Task: estimate the ML-r²SCAN result for RbYNi₃GeS₇ (C2/c).
Answer: longitudinal wave velocity 4.04 km/s

Q: What does ML-r²SCAN+U give for GaCoO3 (P21)?
A: The longitudinal wave velocity is 7.79 km/s.

Q: What does ML-r²SCAN give for LiInSi (F-43m)?
A: The longitudinal wave velocity is 5.33 km/s.

Q: What does ML-r²SCAN give for ErFeGa₄ (Cmcm)?
A: The longitudinal wave velocity is 4.32 km/s.

Task: estimate the ML-r²SCAN+rVV10 result for C₇Cs₄OCl₂ (P2₁).
Answer: longitudinal wave velocity 3.11 km/s

Q: What does ML-r²SCAN give for Y₂Ru₄IrB₄ (Fmmm)?
A: The longitudinal wave velocity is 5.99 km/s.

Q: What does ML-r²SCAN give for ordered Hf₀.₅Zr₀.₅Nb₃Zn₂ (P4/mmm)?
A: The longitudinal wave velocity is 4.90 km/s.

Q: What does ML-r²SCAN give for SmSiGeAu₂ (I4/mmm)?
A: The longitudinal wave velocity is 3.93 km/s.

Q: What does ML-r²SCAN give for La2Sr2Ca3 (R-3m)?
A: The longitudinal wave velocity is 3.06 km/s.

Task: estimate the ML-r²SCAN result for Sc₂Sr₂Ni (I4/mmm).
Answer: longitudinal wave velocity 3.77 km/s

Task: estimate the ML-r²SCAN+rVV10 result for ordered Cs₁.₅K₁.₅InSe₃ (Cmc2₁).
Answer: longitudinal wave velocity 2.70 km/s

Q: What does ML-r²SCAN give for Sr3Si6NiPd3Pt6 (P-3m1)?
A: The longitudinal wave velocity is 4.31 km/s.

Task: estimate the ML-r²SCAN result for VPt9Ga2 (P4/mmm).
Answer: longitudinal wave velocity 4.47 km/s

Task: estimate the ML-r²SCAN result for Pt₂ScAs₂ (Immm).
Answer: longitudinal wave velocity 4.07 km/s

Task: estimate the ML-r²SCAN result for BaPdSn (Pnma).
Answer: longitudinal wave velocity 3.28 km/s

Q: What does ML-r²SCAN give for Ti10O13N3 (Cmcm)?
A: The longitudinal wave velocity is 8.57 km/s.